Rough figures, taken from calculations and perturbed at random.

The ΔE_seg (bulk Ge → interface) for substitutional In on Ge or Si sites at the Ge/Si(001) interface (at a coverage of 1.69 × 10¹⁴ atoms cm⁻²), according to approximate HSE06, is about 0.08 eV.
The entry for sulfur sitting on arsenic or phosphorus sites where the In0.5Ga0.5As layer meets the underlying InP(001) (at a coverage of 1.43 × 10¹⁴ atoms cm⁻²) records the approximate HSE06 segregation energy E_seg from the InP interior as about 0.0 eV.
Note on Sb in place of As at the interface of AlAs on GaAs(001) (1.56×10¹⁴ per cm²): segregation energy E_seg from the AlAs interior with approximate HSE06 is about -0.24 eV.
Going by approximate r²SCAN, the segregation energy E_seg from the InP interior for selenium sitting on arsenic or phosphorus sites where the In0.5Ga0.5As layer meets the underlying InP(001) (at a coverage of 1.43 × 10¹⁴ atoms cm⁻²) should be -0.01 eV.
When an interstitial copper atom at the interface of Al0.25Ga0.75N grown on (0001)-oriented GaN (at a coverage of 2.85 × 10¹⁴ atoms cm⁻²) is treated with approximate HSE06, the segregation energy E_seg from the Al0.25Ga0.75N interior is about 0.04 eV.
Approximate r²SCAN segregation energy E_seg from the GaAs interior for tin sitting on gallium or indium sites where the In0.25Ga0.75As layer meets the underlying GaAs(001) (at a coverage of 0.78 × 10¹⁴ atoms cm⁻²): about -0.15 eV.
For a system consisting of Na as an interstitial at the interface of Si0.75Ge0.25 on Si(110) (1.19×10¹⁴ per cm²) (remark: the alloy is an ordered stand-in), the approximate r²SCAN ΔE_seg (bulk Si → interface) is -0.2 eV.
Approximate r²SCAN segregation energy E_seg from the GaAs interior for carbon occupying the arsenic site at the boundary between the AlAs layer and the underlying GaAs(001) (at a coverage of 1.56 × 10¹⁴ atoms cm⁻²): -0.50 eV.
The approximate r²SCAN result for the segregation energy E_seg from the GaN interior of bismuth occupying the nitrogen site at the boundary between the Al0.25Ga0.75N layer and the underlying GaN(0001) (at a coverage of 2.85 × 10¹⁴ atoms cm⁻²) is about 0.0 eV.
Modelling oxygen sitting on arsenic or phosphorus sites where the In0.5Al0.5As layer meets the underlying InP(001) (at a coverage of 1.43 × 10¹⁴ atoms cm⁻²) with approximate r²SCAN, one finds that the segregation energy E_seg from the InP interior is -0.35 eV.
For In in place of Ge or Si at the interface of Ge on Si0.25Ge0.75(001) (1.59×10¹⁴ per cm²) (remark: the alloy is an ordered stand-in), the approximate HSE06 segregation energy E_seg from the Si0.25Ge0.75 interior is -0.11 eV.
